# Estimates from a network trained on simulations for possibly hypothetical materials (not simulated directly)

When Er2YCeS6 [P21/c, no. 14] is calculated with ML-r²SCAN, the electron Fröhlich coupling constant is 2.6.

When La2GeBr2 [P-1, no. 2] is calculated with ML-r2SCAN+rVV10 and r2SCAN, the electron Fröhlich coupling constant is 1.1.

We ran ML-r²SCAN on In4CO4 [Cmc21, no. 36] and found that its electron Fröhlich coupling constant is 0.6.

We ran ML-r²SCAN on Y2AlO3N [I4mm, no. 107] and found that its electron Fröhlich coupling constant is 1.6.

When BaSrAl6S11 [R3m, no. 160] is calculated with ML-r²SCAN, the electron Fröhlich coupling constant is 2.3.

When Cs10CaSn3F24 [C2/m, no. 12] is calculated with ML-r²SCAN, the electron Fröhlich coupling constant is 6.

When RbBiO3 [R-3, no. 148] is calculated with ML-r²SCAN, the electron Fröhlich coupling constant is 2.0.

We ran ML-r²SCAN on Ag2CdGeSe4 [Pbam, no. 55] and found that its electron Fröhlich coupling constant is 0.25.